ML-r²SCAN+rVV10 predicts that BaCaSe2 (space group P3121) (at 300 K) has a κL (isotopically pure) of 2.04 W m-1 K-1.
ML-r2SCAN meta-GGA predicts that the (103) surface of Zn2FePd2 (space group I4/mmm) has a surface energy σ of 1.47 J/m^2.
ML-r2SCAN meta-GGA predicts that the (1 1 4) facet of CdZnSnTe4 (space group I-4) has an ionisation energy of 5.31 eV.
ML-r2SCAN meta-GGA gives the (0 2 1) facet of BaCa3Ga15As2Pd9 (space group Cmmm) a work function Φ of 3.84 eV.
ML-r²SCAN with HSE06 band edges gives Sn on As's site in GaAs (space group F-43m) (remark: further charges may be stable) a (0/1−) thermodynamic transition level above the valence band edge of 0.24 eV.
ML-HSE06 hybrid DFT gives the Cl_O defect in orthorhombic perovskite BiInO3 (space group Pna21) (remark: further charges may be stable) a (1+/0) thermodynamic transition level above the valence band edge of 3.42 eV.
ML-r²SCAN with HSE06 band edges gives the v_Sc defect in ScVWO7 (space group C2/m) (remark: further charges may be stable) a (1+/0) thermodynamic transition level above the valence band edge of 1.36 eV.
ML-r2SCAN meta-GGA predicts that the (310) surface of Ti19GeSe18S18 (space group F-43m) has a work function Φ of 5.30 eV.